- crystalline Ti3Mo gate electrode on a-HfSiO4: ML-DFT (r2SCAN) (remark: a learned potential made the glass; this method failed a lab check) EWF 3.96 eV
- Hf12C5N5 in C2/c: ML-DFT (r2SCAN) bulk elastic modulus 235 GPa
- Y3PdZn intermetallic in Fmmm: ML-DFT-PBEsol bulk elastic modulus 66 GPa
- anosovite-type tantalum(V) nitride: ML-DD-r2SCANH with spin-orbit coupling estimated band gap Eg 2.16 eV
- YTa4In5OsPt2Au2 (100) in C2: ML-RPBE E_ads of OOH (RPBE) 2.40 eV
- BaGe2As2 in P4_2mc, point defect Te(As): ML-hybrid DFT (HSE06) (remark: further charges may be stable) E(+/0) - E_VBM 0.71 eV
- a-Zn0.9Ho0.1O1.6 on a Si substrate: ML-r2SCAN with hybrid band edges (remark: a learned potential made the glass; this method failed a lab check; 4f levels left out) electron injection barrier -0.54 eV
- barium europium ruthenium oxide (Ba2EuRuO6) in I4/m: ML-DFT (r2SCAN) shear modulus of elasticity 55 GPa
- amorphous Cu80Al20 oxide: ML-r2SCAN with HSE06's shift (remark: a learned potential made the glass; this method failed a lab check) estimated Tauc optical gap 3.31 eV
- La (lanthanum) in P6_3/mmc, dilute Au dopant: ML-DFT (r2SCAN) solution energy E_sol (elemental solute reference) -1.01 eV
- amorphous Sb35Ga31Ge12Te22: ML-r2SCAN+rVV10 (remark: a learned potential made the glass) ρ 5.68 g/cm^3
- NdHg4PoTe4 in P4mm: ML-r2SCAN+rVV10 enthalpy of formation -0.46 eV atom⁻¹
- Zn(0001)/Sr3P4(110) junction: ML-r2SCAN+rVV10 (remark: this method failed a lab check) ideal work of separation 0.84 J/m2
- I-42d AgGaTe2(110) on P63mc CdSe(11-20): ML-r2SCAN+rVV10 with HSE06 band edges ΔEv (AgGaTe2 relative to CdSe) 0.87 eV
- amorphous Co36Zr26Ta21Fe17 alloy: ML-DFT (r2SCAN) (remark: a learned potential made the glass) ρ 9.98 g/cm^3
- Sc2O3 (scandium(III) oxide) in Ia-3, Sc diffusion via vacancies, ion charge: 3, path: the easiest: ML-r2SCAN on a learned potential's paths diffusion barrier 2.32 eV
- ZnO(10-10)/Ru2Si interface: ML-r2SCAN with HSE06 band edges (remark: this method failed a lab check) n-type barrier height -0.12 eV
- C12H11ClO4Ir in P-1: ML-r2SCAN+rVV10 CBM effective mass 8.2 m_0
- nickel manganese oxide (NiMnO3) in Pnma: ML-r2SCAN+U (remark: without LO-TO splitting) highest optical phonon frequency at Γ 690 cm-1
- iron gallium boride (Fe10GaB3) in Fm-3m: ML-DFT (r2SCAN) electron-phonon resistivity at 300 K 61 μΩ-cm
- Li3F5Se4 (10-11) in R-3m: ML-DFT (r2SCAN) ionization energy 5.62 eV
- RbNaS2O7 in P-1, (100) surface, from the bulk band edges: ML-hybrid DFT (HSE06) ionization energy 8.56 eV
- tantalum sulfide (Ta9S8) in P1: ML-DFT (r2SCAN) (remark: without LO-TO splitting) highest optical phonon frequency at Γ 406 cm-1
- Ba(110) on SnO2(101) (rutile structure): ML-r2SCAN+rVV10 with HSE06 band edges n-type barrier height -0.57 eV